Output of a DFT surrogate for real and hypothetical materials

Sn3U3Na2Rb4S12 (space group P1, #1) | ML-r2SCAN+rVV10 (remark: without LO-TO splitting) | top optical phonon: 326 cm⁻¹